Estimated by a model fitted to DFT

Q: What does ML-estimated r2SCAN+rVV10 give for the cubic NaBr(110)/cubic MgTe<sub>2</sub>(110) interface?
A: The separation work is 0.35 J m-2.

Task: estimate the ML-estimated r2SCAN+rVV10 result for the face-centered cubic Th(110)/cubic ScB<sub>12</sub>(100) interface.
Answer: separation work 3.7 J m-2

Q: What does ML-estimated r2SCAN+rVV10 give for P63/mmc Tb(0001) on Pm-3m YZn(111)?
A: The separation work is 2.56 J m-2.

Task: estimate the ML-estimated r2SCAN+rVV10 result for Pm-3m TbMg(100) on Fm-3m NbN(100).
Answer: separation work 2.47 J m-2

Q: What does ML-estimated r2SCAN+rVV10 give for the tetragonal CoSn<sub>2</sub>(110)/orthorhombic AlO<sub>2</sub>H(100) interface (remark: this method failed a lab check: work of separation)?
A: The separation work is 0.45 J m-2.

Q: What does ML-estimated r2SCAN+rVV10 give for the MgCu2-type HfMo<sub>2</sub>(110)/orthorhombic Ti<sub>9</sub>Se<sub>2</sub>(010) interface?
A: The separation work is 3.42 J m-2.

Task: estimate the ML-estimated r2SCAN+rVV10 result for the orthorhombic CuSe<sub>2</sub>(010)/ferroelectric orthorhombic HfO<sub>2</sub>(210) interface (remark: this method failed a lab check: work of separation).
Answer: separation work 0.69 J m-2

Task: estimate the ML-estimated r2SCAN+rVV10 result for the CsCl-type YAg(110)/triclinic In<sub>4</sub>Sn<sub>3</sub>O<sub>12</sub>(001) interface (remark: this method failed a lab check: work of separation).
Answer: separation work 3.43 J m-2